Properties predicted by machine learning for known or invented materials (not calculations)

We ran ML-r2SCAN on TiRh6In5 [Cm] and found that its E_f is -0.57 eV atom⁻¹.
When Ho₂ZnS₂O₁₄Se₂ [#2] is calculated with ML-r2SCAN, the conduction-band effective mass is 3.2 m₀.